Sn(100) bonded to N-terminated Ti$_3$AlN(001) (antiperovskite type) was studied in ML-r2SCAN+rVV10, where its interfacial distance equals 2.29 Å.
NiAl(110) on NbO(110) (niobium monoxide structure) was studied in ML-r2SCAN+rVV10, where its interfacial distance equals 1.91 Å.
Within ML-r2SCAN+rVV10, NiAl(110) on Sr-ended SrSnO3(010) (orthorhombic perovskite structure) is found to have an interfacial distance of 2.50 Å.
Within ML-r2SCAN+rVV10, CoAl(110) on YAlO3(001) (orthorhombic perovskite structure) is found to have an interfacial distance of 1.71 Å.
Within ML-r2SCAN+rVV10, Be(0001) bonded to ZrO$_2$(111) (baddeleyite structure) is found to have an interfacial distance of 1.61 Å.
Ta(110) bonded to WO$_2$(111) (tugarinovite type) was studied in ML-r2SCAN+rVV10, where its interfacial distance equals 1.49 Å.
Within ML-r2SCAN+rVV10, Nb(110) bonded to ZrSi$_2$(001) (C49 type) is found to have an interfacial distance of 1.94 Å.
Cu$_3$Au(111) bonded to KBr(001) (rock salt type) was studied in ML-r2SCAN+rVV10, where its interfacial distance equals 2.95 Å.
Within ML-r2SCAN+rVV10, Ir(111) bonded to C(001) (diamond structure) is found to have an interfacial distance of 2.00 Å.
Sc(0001) bonded to Pb-terminated PbTiO$_3$(100) (tetragonal perovskite type) was studied in ML-r2SCAN+rVV10, where its interfacial distance equals 2.08 Å.
Within ML-r2SCAN+rVV10, CuAu(101) bonded to HfSiO$_4$(100) (zircon type) is found to have an interfacial distance of 2.01 Å.
Within ML-r2SCAN+rVV10, Ta(110) on GeO2(110) (rutile structure) is found to have an interfacial distance of 1.48 Å.